All values below are estimates from a machine-learned model of what the named method would give, not calculations or measurements. Some random noise has been added.

Q: What is the ML-predicted r2SCAN relaxed work of separation (impurity left on the energetically preferred surface) for a layer of Al3Sc(111) on a substrate of C40-type TaSi2(0001) with F at 10.2 atoms per nm² sandwiched between them (remark: not checked against measurements)? A: 0.8 J/m².
Q: What is the ML-predicted HSE06 complex binding energy (sum of the two neutral formation energies minus that of the neutral pair) for zinc-blende ZnSe with the Fe-on-Zn substitution sitting right next to the As_Zn substitutional defect? A: 1.2 eV.
As for the P_Si substitutional defect located at the Si(001)/ScGe boundary (remark: an idealized interface), the segregation energy (minimum dopant energy over interface sites minus its energy within the semiconductor) with ML-predicted r2SCAN comes out at about -1.2 eV.
The relaxed adhesion energy (work per area to split the interface, minimized over which surface keeps the impurity) that ML-predicted r2SCAN+rVV10 assigns to a film of CuPd(110) on La2SiO5(-101) (X1 oxyorthosilicate structure) with 2.8e14 Mn atoms per square centimetre at the interface (remark: this method failed a lab check: a work of adhesion's change between two substrates) is 1.4 J/m2.
For the neutral binding energy (referenced to the two isolated neutral defects, positive if pairing is favoured) for interstitial Au paired with Sc occupying one Si site at nearest-neighbour distance in Si, the ML-predicted HSE06 value is 2.64 eV.
For the V_O defect and Co occupying one Ti site on neighbouring sites in anatase TiO2, the pair binding energy (energy of the isolated neutral defects minus that of the neutral pair) at the ML-predicted HSE06 level of theory is 3.5 eV.
When Hf(0001) bonded to Fe2P-type Pd2Si(11-21) with C at a coverage of 1.08 ML in between (remark: not checked against measurements) is treated with ML-predicted r2SCAN, the interfacial work of separation is 1.7 J/m2.
As for the nearest-neighbour pair of substitutional Nb on the Ge site and Sn at a site normally held by Ge in SiGe, ordered as zinc blende (the real alloy is random), the binding energy (energy released when two neutral defects form a neutral pair) with ML-predicted HSE06 comes out at 0.61 eV.
For a system consisting of MnP-type NiGe(011) covered first with 4.9 atoms/nm² of B and then with RuAl(110) (remark: not checked against measurements), the ML-predicted r2SCAN separation energy per unit area (after relaxation, impurity kept on the side that minimizes the energy) is about 2.69 J/m².
ML-predicted HSE06 predicts the complex binding energy (sum of the two neutral formation energies minus that of the neutral pair) for a pair of adjacent defects in SiGe comprising Ni occupying one Ge site and Nb substituting for Ge to be 1.4 eV.
For reference, the ML-predicted r2SCAN+rVV10 work of separation (relaxed separated slabs minus the joined interface, per unit area, with the impurity on its preferred side) for Ag(111) bonded to InTaO4(010) (wolframite structure) with a sheet density of 6.0e14 O atoms per cm² in between (remark: this method failed a lab check: a work of adhesion's change between two substrates) is about 1.2 J/m².
Applied to the nearest-neighbour pair of P at a site normally held by O and an interstitial Nb atom in Cu2O (Pn-3m) (remark: all defects neutral), ML-predicted HSE06 gives the pairwise binding energy as 1.4 eV.
According to ML-predicted r2SCAN, the work of adhesion (energy per area to part the interface into relaxed surfaces, leaving the impurity where the energy is lower) for the W(110)/N-ended TaN(10-12) (tungsten carbide structure) stack with P at a coverage of 3/4 ML between the layers (remark: not checked against measurements) equals about 1.3 J/m2.
In this work, the relaxed film-substrate work of separation for Cu(001) bonded to FeSi-type CoSi(110) with an amount of Cl equivalent to 0.78 ML in between (remark: not checked against measurements) at the ML-predicted r2SCAN level is 1.3 J/m2.
With ML-predicted r2SCAN+rVV10, the work of adhesion (energy per area to part the interface into relaxed surfaces, leaving the impurity where the energy is lower) for the Pb(001)/Si-ended A15-type Mo3Si(110) junction incorporating 12.9 atoms of Cl per square nanometre (remark: this method has passed no lab check, and failed one on pairs that react) is about 1.3 J/m².
The pair binding strength (energy by which the neutral pair lies below its separate neutral constituents) for the 1NN complex of substitutional C on the Si site with the Ti_i defect in Si (Fd-3m), according to ML-predicted HSE06, is 0.57 eV.
The ML-predicted r2SCAN+rVV10 number for the relaxed film-substrate work of separation of an interface holding 11.3 atoms of F per square nanometre between K(110) and Si-ended La2SiO5(010) (X1 oxyorthosilicate structure) (remark: this method failed a lab check: a work of adhesion's change between two substrates) is 0.4 J/m².
